## rhombohedral Au2 Ca8 Mg3 Pd6 Pt1 (R3m)
ML-r2SCAN results
heat of formation: -0.70 eV per atom

## tetragonal Hg1 In6 Mg2 Se6 Te6 (I-4)
ML-r²SCAN+rVV10 results
heat of formation: -0.67 eV per atom

## monoclinic Al8 Ga1 Pd2 (C2/m)
ML-r2SCAN results
heat of formation: -0.33 eV per atom

## monoclinic Ge9 In10 Y6 (P2/m)
ML-r2SCAN results
heat of formation: -0.48 eV per atom

## orthorhombic Ga3 Ir1 Rh1 (Pnc2)
ML-r2SCAN results
heat of formation: -0.55 eV per atom

## hexagonal Cr1 Pt3 Si2 (P-62m)
ML-r2SCAN results
heat of formation: -0.62 eV per atom

## Cu2SbS2 (P63/mmc)
ML-r²SCAN+rVV10 results
heat of formation: -0.14 eV per atom

## tetragonal Fe4 Ge4 Mg1 Pd2 (I-42m)
ML-r2SCAN results
heat of formation: -0.10 eV per atom

## orthorhombic Al1 B2 Ba3 In1 (Imm2)
ML-r2SCAN results
heat of formation: -0.22 eV per atom

## cubic Ga1 Hf6 Pb1 (Fm-3m)
ML-r2SCAN results
heat of formation: -0.13 eV per atom

## RuZnGe (P63/mmc)
ML-r2SCAN results
heat of formation: -0.07 eV per atom

## orthorhombic Ba1 Ga2 Mg5 (Immm)
ML-r2SCAN results
heat of formation: -0.24 eV per atom